Estimates, from a fitted model

Columns: ML-estimated volume per atom [Å³]; ML-estimated formation enthalpy [eV atom⁻¹]; ML-estimated thermal conductivity [W/(m K)]; ML-estimated Debye characteristic temperature [kelvins]
ClFe2O4Tb, 13.9, -2.34, 4.9, 390
BiO2Yb2, 19.5, -2.68, 9, 200
TbPIr, 17.9, -1.24, 7.3, 270
BaCrH2O5, 12.8, -1.93, 1.7, 280
K0.94Cs0.06Nd2CuS4, 24, -1.86, 1.4, 270
Zn2Se3O8, 13.9, -1.21, 1.6, 280
CsTl4 [I4/mmm, tetragonal], 35, -0.14, 10, 87
Li2Ge4Cu2H4O13, 10.8, -1.62, 3.0, 420